A fitted model's guesses for possibly hypothetical materials (not first-principles results).

an ML model of the study of adsorption in HSE06 (starting from r²SCAN's structures) run on NiBeIn [No. 216], (110) surface plane finished: adsorption energy of CO by HSE06 = -1.79 eV
ML-r2SCAN meta-GGA run on Pr7HfGa16Ir14Pd [R-3m], (10-17) surface finished: surface energy = 1.47 J/m²
ML-r²SCAN+rVV10 run on GaB3As2S3 [No. 164] (remark: without LO-TO splitting) finished: highest zone-center phonon frequency = 905 cm⁻¹
ML-DFT (PBEsol) run on ZrTi4Sb6 [No. 63], (130) surface plane finished: work function = 4.37 eV
ML-r²SCAN+rVV10 with HSE06 band edges run on orthorhombic BaSi2O5(100)/cubic BaF2(111) junction finished: valence offset (film less substrate) = 2.19 eV
ML-r2SCAN meta-GGA run on CaLa2O4 [Fd-3m] finished: static dielectric constant = 17.3
ML-HSE06 + spin-orbit coupling run on junction between GaSb and In0.0625Al0.3125Ga0.625P on InAs(001) (remark: this method failed a lab check) finished: hole barrier from the first layer into the second = 0.65 eV
ML-r2SCAN meta-GGA run on CaFeAl5 [No. 123], (112) surface plane finished: surface energy = 1.17 J/m²
ML-r2SCAN meta-GGA run on Sc4CuGeAl2 [No. 166] finished: formation energy = -0.50 eV per atom
ML-HSE06 hybrid DFT run on ZnS (zinc sulfide) [No. 216], substitutional Li on the Zn site (remark: further charges may be stable) finished: transition level above valence band (0/-1) = 0.18 eV
ML-r2SCAN meta-GGA run on Ti6Zn5Ni15Pt4 [P-3m1] finished: shear modulus = 71 GPa
ML-r2SCAN meta-GGA run on RbCa6LuV3H8N13 [No. 15] finished: electronic permittivity by r2SCAN = 4.78
ML-r²SCAN+rVV10 run on Sb(BO3)(TeO3) [P31c] finished: shear modulus = 44.7 GPa
ML-r²SCAN+rVV10 run on Cs7Rb3Y3AgCl22 [No. 14] finished: hole mass = 11.2 m_e
ML-r2SCAN meta-GGA run on NbTcTe [No. 216], (211) surface plane finished: ionization potential = 3.87 eV
ML-r²SCAN+rVV10 with HSE06 band edges run on Ir(001) on Ta2O5(100) (B-type pentoxide type) finished: electron barrier = 1.53 eV
ML-r2SCAN meta-GGA run on ZrO2 with a crystalline Al3Ta metal gate (remark: a learned potential made the glass; this method failed a lab check) finished: effective work function = 3.67 eV
ML-r2SCAN meta-GGA run on Au [Fm-3m], dilute Sn solute finished: heat of solution from its element = 0.10 eV
ML-r²SCAN+rVV10 run on V3SbTe6 [No. 166] finished: mean linear thermal expansion at 300 K = 14.4 ppm/K
ML-r²SCAN+rVV10 run on SnTe4 [No. 88] finished: estimated band gap = 0.00 eV
ML-r²SCAN+rVV10 run on C7H6HgMo2Cl4O7 [No. 2], (10-1) surface plane, from the bulk band edges finished: ionization potential = 6.76 eV
ML-r²SCAN+U run on La2Al4W6O27 [No. 14] (remark: without LO-TO splitting) finished: highest zone-center phonon frequency = 1027 cm⁻¹
ML-r²SCAN+rVV10 run on stack of two BiSe2O5(OH) monolayers (remark: this method failed a lab check) finished: work of separation = 0.300 J/m²
ML-r2SCAN meta-GGA run on Al6Tc5Au [P-3m1], (01-13) surface finished: surface energy = 2.04 J/m²